Formula  Symmetry  Functional  Result
Sr2LaWO6  C2/m  ML-r2SCAN+U  pressure derivative of the band gap -10 meV/GPa
Y2CoRu3Ge4  P-4m2  ML-r2SCAN  imaginary part of the dielectric function at 633 nm 15.1